Learned estimates of DFT results for materials that may not exist (not calculations):

When Hf (101̄1) covered by TiAl (101), lattice match 3 is calculated with ML-r2SCAN+rVV10 (remark: this method failed a lab check), the work of separation is 3.71 J/m².